# A fitted model's guesses for known or invented materials (not first-principles results)

When Pd(111)/Ta-terminated 211 MAX-type Ta2AlC(0001) is calculated with ML-r²SCAN+rVV10 (remark: this method failed a lab check), the work of separation is 5.67 J/m².

When Bi(0001)/SiO2(111) (α-cristobalite type) is calculated with ML-r²SCAN+rVV10 (remark: this method failed a lab check), the work of separation is 0.31 J/m².

We ran ML-r²SCAN+rVV10 on CuPd(110)/Si3N4(10−10) (α-silicon nitride type) (remark: this method failed a lab check) and found that its work of separation is 2.28 J/m².

We ran ML-r²SCAN+rVV10 on Ni(111) on Sn-ended Ti2SnC(0001) (211 MAX structure) (remark: this method failed a lab check) and found that its work of separation is 3.20 J/m².

We ran ML-r²SCAN+rVV10 on Na(110)/B-type pentoxide-type Nb2O5(100) (remark: this method failed a lab check) and found that its work of separation is 1.32 J/m².

We ran ML-r²SCAN+rVV10 on Ag(001)/anti-CdI2-type Ta2C(0001) (remark: this method failed a lab check) and found that its work of separation is 3.27 J/m².

When Zn(0001)/rock salt-type ZrC(001) is calculated with ML-r²SCAN+rVV10 (remark: this method failed a lab check), the work of separation is 1.71 J/m².

When Na(110)/litharge-type SnO(001) is calculated with ML-r²SCAN+rVV10 (remark: this method failed a lab check), the work of separation is 0.30 J/m².

We ran ML-r²SCAN+rVV10 on Cu3Au(111) on HfO2(210) (polar orthorhombic hafnia structure) (remark: this method failed a lab check) and found that its work of separation is 1.10 J/m².

When Nb(110) on MgO(110) (rock salt structure) is calculated with ML-r²SCAN+rVV10 (remark: this method failed a lab check), the work of separation is 2.28 J/m².

When Ni(001)/N-terminated ε-Fe2N-type Ta2N(11−21) is calculated with ML-r²SCAN+rVV10 (remark: this method failed a lab check), the work of separation is 3.36 J/m².

We ran ML-r²SCAN+rVV10 on Mg(0001)/δ-MoN-type MoN(10−10) (remark: this method failed a lab check) and found that its work of separation is 1.95 J/m².

When Ru(0001) on Ta3N5(110) (pseudobrookite structure) is calculated with ML-r²SCAN+rVV10 (remark: this method failed a lab check), the work of separation is 2.34 J/m².

We ran ML-r²SCAN+rVV10 on Ag(111)/ruthenium diboride-type OsB2(110) (remark: this method failed a lab check) and found that its work of separation is 2.44 J/m².

We ran ML-r²SCAN+rVV10 on Ba(110)/B-terminated CuAl2-type Ta2B(001) (remark: this method failed a lab check) and found that its work of separation is 2.04 J/m².

We ran ML-r²SCAN+rVV10 on CuAu(101)/anti-rutile-type Ti2N(111) (remark: this method failed a lab check) and found that its work of separation is 2.70 J/m².

We ran ML-r²SCAN+rVV10 on Pt(001) on HfSi2(101) (C49 structure) (remark: this method failed a lab check) and found that its work of separation is 4.88 J/m².

We ran ML-r²SCAN+rVV10 on Fe(110) on ZrO2(210) (polar orthorhombic hafnia structure) (remark: this method failed a lab check) and found that its work of separation is 1.62 J/m².

We ran ML-r²SCAN+rVV10 on Au(001) on MoO3(100) (molybdite structure) (remark: this method failed a lab check) and found that its work of separation is 0.51 J/m².

When Co(0001)/C40-type TaSi2(0001) is calculated with ML-r²SCAN+rVV10 (remark: this method failed a lab check), the work of separation is 4.69 J/m².

When Rh(111)/Mo-terminated tungsten carbide-type MoC(0001) is calculated with ML-r²SCAN+rVV10 (remark: this method failed a lab check), the work of separation is 5.68 J/m².

We ran ML-r²SCAN+rVV10 on CuZn(110)/rock salt-type KBr(110) (remark: this method failed a lab check) and found that its work of separation is 0.36 J/m².

We ran ML-r²SCAN+rVV10 on CuAu(101)/rock salt-type BaO(110) (remark: this method failed a lab check) and found that its work of separation is 1.06 J/m².

When CoAl(110)/fluorite-type CeO2(111) is calculated with ML-r²SCAN+rVV10 (remark: this method failed a lab check), the work of separation is 1.76 J/m².

When Al(001) on NiSi2(111) (fluorite structure) is calculated with ML-r²SCAN+rVV10 (remark: this method failed a lab check), the work of separation is 2.00 J/m².

We ran ML-r²SCAN+rVV10 on CuPd(110)/B-terminated aluminium diboride-type ScB2(11−21) (remark: this method failed a lab check) and found that its work of separation is 3.92 J/m².

We ran ML-r²SCAN+rVV10 on Ga(010)/MnP-type NiSi(011) (remark: this method failed a lab check) and found that its work of separation is 2.25 J/m².

We ran ML-r²SCAN+rVV10 on Pd(001) on LiAlO2(100) (γ-LiAlO2 structure) (remark: this method failed a lab check) and found that its work of separation is 0.77 J/m².

When CuZn(110)/B-type pentoxide-type Ta2O5(111) is calculated with ML-r²SCAN+rVV10 (remark: this method failed a lab check), the work of separation is 0.72 J/m².

When Cu(001) on Al2SiO5(101) (andalusite structure) is calculated with ML-r²SCAN+rVV10 (remark: this method failed a lab check), the work of separation is 0.81 J/m².

We ran ML-r²SCAN+rVV10 on Sn(100) on BeAl2O4(101) (olivine structure) (remark: this method failed a lab check) and found that its work of separation is 0.63 J/m².

We ran ML-r²SCAN+rVV10 on CuZn(110)/rock salt-type HfC(001) (remark: this method failed a lab check) and found that its work of separation is 2.17 J/m².